Surrogate-model predictions

Formula & Method & Work of interfacial separation [J/m^2] \\
\hline
B2 TiRe(111)/cubic Nb$_{3}$Sn(100) & ML-predicted r2SCAN+rVV10 & 5.42 \\
Pbcn V2C(110) on P4/mmm PdHg(101) & ML-predicted r2SCAN+rVV10 & 3.34 \\